Calculated results with some random noise added

diamond cubic Si, C-N pair (Cᵢ–N(Si)) by approximate HSE06 hybrid DFT -> binding energy (positive if they attract) (N_Si(-1) + C_i(0) → N_Si–C_i(-1)) 3.18 eV
HfO2 (space group Pca21), N on O's site next to Y on Hf's site by approximate HSE06 hybrid DFT (remark: N_O–Y_Hf(+4) has rearranged away from the named sites; N_O–Y_Hf(+4) may not be converged; the host may rearrange around N_O(+5); N_O(+5) may not be converged) -> binding energy (positive if they attract) (N_O(+5) + Y_Hf(-1) → N_O–Y_Hf(+4)) 0.77 eV